A fitted model's guesses (not simulated directly).

We ran ML-r2SCAN on Ba<sub>2</sub>Ca<sub>2</sub>In<sub>8</sub>Si<sub>3</sub>Sr<sub>2</sub> (space group C2/c, monoclinic) and found that its Drude plasma frequency is 2.30 eV. We ran ML-r2SCAN on Mn5Co4Ni6Ge5 (space group I4/mmm) and found that its Drude plasma frequency is 4.23 eV. We ran ML-r2SCAN on LuFe4Ge2 (space group Pnnm) and found that its Drude plasma frequency is 3.13 eV. When Pd<sub>2</sub>Si (space group C2/m, monoclinic) is calculated with ML-r2SCAN, the Drude plasma frequency is 4.99 eV. When As<sub>4</sub>O<sub>3</sub>Sr<sub>10</sub> (space group I4/mmm, tetragonal) is calculated with ML-r2SCAN+rVV10, the Drude plasma frequency is 2.33 eV. We ran ML-r2SCAN on Ge<sub>2</sub>La<sub>2</sub>Ni (space group C2/m, monoclinic) and found that its Drude plasma frequency is 1.97 eV. We ran ML-r2SCAN on CeRhSb (space group Pnma, orthorhombic) and found that its Drude plasma frequency is 1.74 eV. We ran ML-r2SCAN on As<sub>6</sub>Mg<sub>4</sub>Pt<sub>6</sub>Rh (space group Im-3m, cubic) and found that its Drude plasma frequency is 3.15 eV. We ran ML-r2SCAN on Cu<sub>3</sub>Pt<sub>4</sub> (space group P4<sub>2</sub>/m, tetragonal) and found that its Drude plasma frequency is 4.10 eV. We ran ML-r2SCAN on IrCu2 (space group C2/m) and found that its Drude plasma frequency is 4.49 eV. We ran ML-r2SCAN on B<sub>4</sub>Ca<sub>2</sub>Ru<sub>5</sub> (space group Cmmm, orthorhombic) and found that its Drude plasma frequency is 3.48 eV. When KSc<sub>3</sub>Se<sub>4</sub> (space group P6<sub>3</sub>/mmc, hexagonal) is calculated with ML-r2SCAN, the Drude plasma frequency calculated with r2SCAN is 2.87 eV. When AsScV (space group Pnma, orthorhombic) is calculated with ML-r2SCAN, the Drude plasma frequency is 2.02 eV. When Rh<sub>15</sub>ScSi<sub>2</sub>V<sub>6</sub> (space group P4/nmm, tetragonal) is calculated with ML-r2SCAN, the Drude plasma frequency is 2.81 eV. We ran ML-r2SCAN on La<sub>5</sub>Pt<sub>6</sub>Ti (space group Immm, orthorhombic) and found that its Drude plasma frequency is 3.63 eV. We ran ML-r2SCAN on Hf3TiZnGa11 (space group P4mm) and found that its Drude plasma frequency is 4.38 eV.